# Predictions of a model fitted to DFT for materials that may not exist

Calculations on Ca2AgTaO6 (P2_1/c, #14) with ML-r2SCAN yield a constant-volume specific heat capacity at 298 K of 0.425 J/(g K).
With ML-r2SCAN, we obtain for lutetium metaphosphate (C222_1, #20) a constant-volume specific heat capacity at 298 K of 0.494 J/(g K).
Calculations on Hf6SnAs (Cmmm, #65) with ML-r2SCAN yield a constant-volume specific heat capacity at 298 K of 0.153 J/(g K).
With ML-r2SCAN+rVV10, we obtain for Bi10Se3 (R-3m) a constant-volume specific heat capacity at 298 K of 0.140 J/(g K).
Calculations on Ag2CdSnSeS3 (Cm, #8) with ML-r2SCAN yield a constant-volume specific heat capacity at 298 K of 0.300 J/(g K).
Calculations on La6Fe4O12Te3 (Fd-3m, #227) with ML-r2SCAN yield a constant-volume specific heat capacity at 298 K of 0.328 J/(g K).
With ML-r2SCAN, we obtain for W4Rh2P (Fd-3m, #227) a constant-volume specific heat capacity at 298 K of 0.166 J/(g K).
With ML-r2SCAN, we obtain for erbium pyrogermanate (C2/m, #12) a constant-volume specific heat capacity at 298 K of 0.348 J/(g K).